About these data: all values are estimated by a machine-learned model of the named method and are neither calculated nor measured. Some random noise has been added.

In the case of the La (111)/Al-ended 312 MAX-type Ti3AlC2 (0001) boundary decorated with an amount of sulfur equivalent to 1.44 ML (remark: not checked against measurements), the relaxed work of separation from estimated r²SCAN is about 0.05 J m-2.
The estimated r²SCAN result for the relaxed interfacial work of separation of anti-rutile-type Ti2N (111) covered first with nitrogen at 3/4 monolayer coverage and then with Nb (110) (remark: not checked against measurements) is 2.7 J m-2.
The short answer is that the estimated r²SCAN+rVV10 relaxed work of separation for Pd (111) in contact with rhombohedral MoB2-type MoB2 (10-14) across an interface containing 10.0 atoms/nm² of fluorine (remark: this method has passed no lab check, and failed one on pairs that react) is 0.89 J m-2.
The relaxed film-substrate work of separation that estimated r²SCAN+rVV10 assigns to rock salt-type TiN (001) coated with Ag (111), with nitrogen at an areal density of 10.2 nm^-2 at the boundary (remark: this method has passed no lab check, and failed one on pairs that react) is 0.39 J m-2.
Estimated impurity-modified work of separation for the Ag (111)-on-Ta-ended TaN (10-11) (tungsten carbide type) interface carrying boron at a dose of 8.9e14 cm^-2 (remark: this method has passed no lab check, and failed one on pairs that react) (estimated r²SCAN+rVV10): 2.7 J m-2.
The entry for Sn (100) on TaN (10-10) (tungsten carbide type) with 4.0 atoms of chromium per square nanometre between them (remark: not checked against measurements) records the estimated r²SCAN relaxed work of adhesion as 0.92 J m-2.
If you need the relaxed work of separation (cost per unit area of detaching the film, with the impurity on the more favourable face) for the K (110)/rock salt-type TiC (110) interface with hydrogen impurities at 5.9e14 cm⁻² (remark: this method has passed no lab check, and failed one on pairs that react), estimated r²SCAN+rVV10 gives 1.11 J m-2.
The table lists the estimated r²SCAN work of adhesion (energy per area to part the interface into relaxed surfaces, leaving the impurity where the energy is lower) for anti-rutile-type Ti2N (111) covered first with 2.3e14 aluminum atoms per square centimetre and then with Ta (110) (remark: not checked against measurements) as 3.02 J m-2.
